Properties predicted by machine learning for materials that may not exist (not simulated directly).

ML-r2SCAN+rVV10 run on melt-quenched amorphous B0.52Ca0.24Si0.18Al0.06O1.47 (remark: a learned potential made the glass) finished: dens. = 2.45 g/cm3
ML-r²SCAN run on NiCu7InMnMg4 in Pmm2 finished: bulk elastic modulus = 100 GPa